A machine-learned model estimated all of the following values to approximate the stated functional; they are not calculations or measurements. Some random noise has been added.

This section concerns interstitial Mn next to interstitial Nb in cubic Sc2O3 (Ia-3), whose pair binding energy (neutral pair from neutral constituents, > 0 is attractive) in ML-estimated hybrid DFT (HSE06) is about 0.5 eV.
Within ML-estimated hybrid DFT (HSE06), the association energy (energy cost of separating the pair) for neutral defects for a nearest-neighbor Se(O)–Sb(O) pair in cassiterite (SnO₂) comes to 0.03 eV.
Property: binding energy (positive if they attract) (between neutral defects); system: a pair made of a Sb vacancy and the Mo interstitial in GaSb; ML-estimated hybrid DFT (HSE06) value: 2.1 eV.
Property: pairing energy (neutral pair from neutral constituents, positive = bound); system: a defect pair of As at the Si position and Te at the O position in sinoite (Si<sub>2</sub>N<sub>2</sub>O); ML-estimated hybrid DFT (HSE06) value: 0.47 eV.
For a substitutional H impurity at the O site paired with a substitutional Cr impurity at the Zr site in HfO4Zr (Pc, an ordered alloy), ML-estimated hybrid DFT (HSE06) gives the pair binding energy (> 0 is attractive) for neutral pair from neutral constituents as 0.95 eV.
The predicted complex binding energy (energy cost of separating the pair) for neutral defects for a chlorine-for-oxygen substitution neighboring a nitrogen-for-oxygen substitution in anatase TiO2, using ML-estimated hybrid DFT (HSE06), is about 2.5 eV.
Result for Co on Cu's site next to N on O's site in Cu2O (Pn-3m), ML-estimated hybrid DFT (HSE06) level, binding energy E$_{b}$ (neutral pair from neutral constituents, energy released on pairing): about 1.7 eV.
Estimated complex binding energy for neutral defects (positive if bound) for Se-site Br neighboring Zn-site Sn in zinc-blende ZnSe (F-43m) (ML-estimated hybrid DFT (HSE06)): about 1.1 eV.
In this work, the pair binding energy (positive = bound) for neutral defects for a N–Au defect pair (NO–AuCu) in Cu₂O (cuprous oxide) (Pn-3m) at the ML-estimated hybrid DFT (HSE06) level is 0.2 eV.
For the complex binding energy for neutral defects (positive = bound) of the niobium-scandium pair (Nb_{i}–Sc_{i}) in h-boron nitride (P63/mmc), ML-estimated hybrid DFT (HSE06) yields about 2.7 eV.
The E$_{bind}$ (neutral pair from neutral constituents, energy cost of separating the pair) for a defect pair of interstitial C and substitutional H on the O site (C$_{i}$–H$_{O}$) in monoclinic hafnia, according to ML-estimated hybrid DFT (HSE06), is 1.4 eV.
For a complex of Ni at an interstitial site and a Si-for-O substitution in corundum (alumina), the pairing energy for neutral defects (positive if bound) at the ML-estimated hybrid DFT (HSE06) level of theory is 5.1 eV.
Within the ML-estimated hybrid DFT (HSE06) approximation, the binding energy of the complex (positive if bound) for neutral pair from neutral constituents for the O(i)-Co(B) associate in zinc blende BN takes the value about 2.2 eV.
Turning to the Cl_{Se}–Ga_{Zn} center in ZnSe, the ML-estimated hybrid DFT (HSE06) complex binding energy for neutral pair from neutral constituents (positive means attraction) amounts to 0.6 eV.
The ML-estimated hybrid DFT (HSE06) data give the binding energy (positive if they attract) (between neutral defects) for a vacant magnesium site paired with a bismuth-for-magnesium substitution (Va(Mg)–Bi(Mg)) in magnesium monoxide as about 5.1 eV.
The ML-estimated hybrid DFT (HSE06) binding energy (positive if they attract) (between neutral defects) for the (H(O)–As(O)) defect complex in rutile tin dioxide (No. 136) is about 0.3 eV.
Estimated neutral-pair binding energy (positive when the pair is more stable than its separate neutral parts) for an added carbon atom on top of the layer adjacent to a single phosphorus atom replacing Mo in MoTe2 monolayer (ML-estimated hybrid DFT (HSE06)): about 1.8 eV.
If ML-estimated hybrid DFT (HSE06) is used for the chlorine–tungsten complex (ClO–WTi) in anatase titania, the resulting binding energy (positive if they attract) (between neutral defects) is about 2.58 eV.
